Estimated by a model fitted to DFT

Within ML-r²SCAN+rVV10, the A15 W (100)/SiSe2 (110) interface (remark: this method failed a lab check: work of separation) is found to have an ideal work of separation of 1.9 J/m².
R-3m KPrS2(0001) on I-42d CuInSe2(110) was studied in ML-r²SCAN+rVV10, where its ideal work of separation equals 0.37 J/m².
the Ti2GaN (10-11)/BeS (110) interface was studied in ML-r²SCAN+rVV10 (remark: this method failed a lab check: work of separation), where its ideal work of separation equals 1.05 J/m².
Sc(0001) on Ta2Si(101) (CuAl2 structure) was studied in ML-r²SCAN+rVV10 (remark: this method has passed no lab check, and failed one on pairs that react), where its ideal work of separation equals 3.48 J/m².
Within ML-r²SCAN+rVV10, the LaZn (110)/PdCoO2 (01-12) interface is found to have an ideal work of separation of 2.93 J/m².
Within ML-r²SCAN+rVV10, I41md NbAs(101) on F-43m LiAlGe(110) (remark: this method failed a lab check: work of separation) is found to have an ideal work of separation of 1.87 J/m².
Within ML-r²SCAN+rVV10, the TiAl (001)/MoN (11-20) interface is found to have an ideal work of separation of 5.06 J/m².
the Co2Si (100)/Na (110) interface was studied in ML-r²SCAN+rVV10, where its ideal work of separation equals 1.64 J/m².
Within ML-r²SCAN+rVV10, the AgMg (110)–TiSi2 (111) (C54 type) interface (remark: this method has passed no lab check, and failed one on pairs that react) is found to have an ideal work of separation of 1.61 J/m².
Within ML-r²SCAN+rVV10, P4/mbm Hf3Si2(100) on I4/mmm Pt2Si(101) is found to have an ideal work of separation of 3.79 J/m².
Within ML-r²SCAN+rVV10, the V2C (010)/CaF2 (111) interface (remark: this method failed a lab check: work of separation) is found to have an ideal work of separation of 1.27 J/m².
Within ML-r²SCAN+rVV10, the NbB2 (10-11)/SrMg2N2 (10-11) interface (remark: this method failed a lab check: work of separation) is found to have an ideal work of separation of 1.22 J/m².